Surrogate-model predictions

At the ML-estimated r2SCAN level, vacancy-mediated Cr diffusion in SiC (space group F-43m) (3C, on C's site, paired with a vacancy of C, charge +1) shows a migration barrier of 5.99 eV.
At the ML-estimated r2SCAN level, P migration by the vacancy mechanism in HfO2 (space group Pca21) (polar orthorhombic, on Hf's site, paired with a vacancy of Hf, charge -3) shows a migration barrier of 3.39 eV.